Surrogate-model predictions

When Fm-3m LaSb(100) on Fm-3m ThSe(100) is calculated with ML-predicted r²SCAN+rVV10, the work of separation is 0.77 J m⁻².

We ran ML-predicted r²SCAN+rVV10 on Fd-3m YPt2(110) on F-43m BeTe(110) (remark: this method failed a lab check: work of separation) and found that its work of separation is 1.5 J m⁻².

When hexagonal CdS(10$\bar{1}$0) on top of hexagonal MnTe(10$\bar{1}$0) is calculated with ML-predicted r²SCAN+rVV10, the work of separation is 0.81 J m⁻².

When the interface between Co(0001) and NaF(110) (rock salt structure) is calculated with ML-predicted r²SCAN+rVV10 (remark: this method failed a lab check: a work of adhesion's change between two substrates), the work of separation is 0.54 J m⁻².

When I4/mmm TiAl3(101) on Pm-3m LuPd(100) is calculated with ML-predicted r²SCAN+rVV10, the work of separation is 3.39 J m⁻².

When P4/nmm BiOCl(001) on F-43m BeTe(100) is calculated with ML-predicted r²SCAN+rVV10, the work of separation is 0.66 J m⁻².

When cubic YPd$_{3}$(100) on top of L-Mg$_{2}$NF(001) is calculated with ML-predicted r²SCAN+rVV10 (remark: this method failed a lab check: work of separation), the work of separation is 2.01 J m⁻².

When tetragonal Ga$_{2}$Te$_{5}$(100) on top of rhombohedral RbDyS$_{2}$(0001) is calculated with ML-predicted r²SCAN+rVV10, the work of separation is 0.32 J m⁻².

We ran ML-predicted r²SCAN+rVV10 on tetragonal Ti$_{5}$Se$_{4}$(110) on top of hexagonal TaS$_{2}$(0001) and found that its work of separation is 1.15 J m⁻².

When tetragonal TaO$_{2}$(100) on top of tetragonal KAlF$_{4}$(102) is calculated with ML-predicted r²SCAN+rVV10 (remark: this method failed a lab check: work of separation), the work of separation is 0.66 J m⁻².

We ran ML-predicted r²SCAN+rVV10 on L12 Ni$_{3}$Si(110) on top of trigonal SrMg$_{2}$Sb$_{2}$(10$\bar{1}$1) (remark: this method failed a lab check: work of separation) and found that its work of separation is 2.08 J m⁻².

When hexagonal VP(10$\bar{1}$0) on top of γ-KNO$_{3}$(11$\bar{2}$0) is calculated with ML-predicted r²SCAN+rVV10 (remark: this method failed a lab check: work of separation), the work of separation is 0.55 J m⁻².

When the interface between Pt(001) and Zr-terminated SrZrO$_{3}$(010) (orthorhombic perovskite structure) is calculated with ML-predicted r²SCAN+rVV10 (remark: this method failed a lab check: a work of adhesion's change between two substrates), the work of separation is 1.59 J m⁻².

When face-centered cubic Pt(111) on top of L12 NbRh$_{3}$(100) is calculated with ML-predicted r²SCAN+rVV10, the work of separation is 5.32 J m⁻².

We ran ML-predicted r²SCAN+rVV10 on full-Heusler Co$_{2}$MnAl(111) on top of face-centered cubic Pt(110) and found that its work of separation is 5.57 J m⁻².

We ran ML-predicted r²SCAN+rVV10 on cubic perovskite KMgH$_{3}$(100) on top of orthorhombic PdS$_{2}$(001) and found that its work of separation is 0.26 J m⁻².

We ran ML-predicted r²SCAN+rVV10 on rock-salt NbN(100) on top of stannite-type Cu$_{2}$CdGeTe$_{4}$(001) (remark: this method failed a lab check: work of separation) and found that its work of separation is 1.13 J m⁻².

When cubic YMg(111) on top of trigonal Mg$_{4}$Ta$_{2}$O$_{9}$(0001) is calculated with ML-predicted r²SCAN+rVV10 (remark: this method failed a lab check: work of separation), the work of separation is 2.17 J m⁻².

We ran ML-predicted r²SCAN+rVV10 on orthorhombic VB(010) on top of cubic ScPt$_{3}$(110) and found that its work of separation is 5.49 J m⁻².

We ran ML-predicted r²SCAN+rVV10 on Pnma IrGe(011) on Cmcm LaRh(001) and found that its work of separation is 3.26 J m⁻².

When orthorhombic Ni$_{2}$Si(101) on top of orthorhombic PtGe(001) is calculated with ML-predicted r²SCAN+rVV10, the work of separation is 2.84 J m⁻².

When Fdd2 Y3Ge5(011) on Fd-3m Ge(100) is calculated with ML-predicted r²SCAN+rVV10 (remark: this method failed a lab check: work of separation), the work of separation is 1.67 J m⁻².

When hexagonal Hf$_{2}$S(10$\bar{1}$0) on top of B1 NdTe(100) is calculated with ML-predicted r²SCAN+rVV10, the work of separation is 1.04 J m⁻².

When P-4m2 AlInAs2(001) [zincblende (100)] on Fd-3m ZnFe2O4(100) is calculated with ML-predicted r²SCAN+rVV10, the work of separation is 1.68 J m⁻².